Surrogate-model predictions

According to ML-r2SCAN+rVV10, Zr2Ni(211) (I4/mcm)/tantalum(110) (Im-3m) has an interfacial work of separation of 4.2 J/m2.

At the ML-r2SCAN+rVV10 level, cobalt(0001) (P6_3/mmc)/hafnium digermanide (010) (Cmcm) shows an interfacial work of separation of 3.6 J/m2.

According to ML-r2SCAN+rVV10, Pm-3m NbIr3(110) on Pm-3m TbMg(100) has an interfacial work of separation of 4.6 J/m2.

According to ML-r2SCAN+rVV10, AuSn4(010) (Ccce)/dicobalt boride (101) (I4/mcm) has an interfacial work of separation of 2.7 J/m2.